Estimates, from a fitted model

compound | ML-estimated Debye temperature [K]
Co7Ca2P4, 460
Li2SiPt3 (space group P4332, #212), 260
O4RhBa2, 350
Ir2Ca2O7, 440
Nb3Sr4S10, 290
Ga0.8Fe0.2Sb, 250
MgAl0.05Sb0.95Pd1.25, 260
Rh3Ti2SSe, 330